Machine-learning estimates, not calculations

YSe(100) with an Al(111) overlayer by estimated r²SCAN+rVV10 -> ideal work of separation 1.17 J/m²
LaP(100) with a CaO(100) overlayer by estimated r²SCAN+rVV10 -> ideal work of separation 0.59 J/m²
P63/mmc CrSb(10-10) on I-42d MgGeP2(110) by estimated r²SCAN+rVV10 (remark: this method failed a lab check: work of separation) -> ideal work of separation 1.61 J/m²
P4/mmm CuAu(001) on P42/mnm MgF2(100) by estimated r²SCAN+rVV10 (remark: this method failed a lab check: work of separation) -> ideal work of separation 0.52 J/m²